Estimates, from a fitted model

Columns: ML-estimated band gap energy [electron volts]; ML-estimated room-temperature thermal conductivity [W/(m K)]; ML-estimated formation enthalpy [eV/atom]
NaMoHO₄: 4.30 2.20 -1.89
KH₂SbO₄ (#122): 4.06 1.96 -1.55
Ce₆Sn₂P₄Se₁₂S₉: 1.95 0.85 -1.27
LiScHfS₄: 2.16 1.98 -1.90
EuGdAgSe₃: 1.73 0.96 -1.69
Na₀.₄Cs₀.₆YbSe₂: 1.93 1.15 -1.82
SeS₃: 2.26 2.02 0.00
Sr₂PbSe₄: 1.19 0.71 -1.39